At the ML-r²SCAN level, the (001) orthorhombic Sn3Pt4Mg2 surface (space group Cmce, No. 64) shows an electron work function of 4.38 eV.
At the ML-r2SCAN+rVV10 level, the (112) surface of Li2Sn5Te8 (space group I4mm) shows an electron work function of 4.83 eV.